These calculated values have been blurred a little, so none is exact

| Compound | System | Method | Transition level above valence band (+1/0) [eV] |
|---|---|---|---|
| monoclinic HfO2 | Nb on the Hf site beside substitutional Lu on the Hf sublattice | approximate HSE06 | 0.57 |